MgAl₃Zn₂In₃S₁₂ in P1̄ / ML-r²SCAN+rVV10 / mean electron mass 0.3 electron masses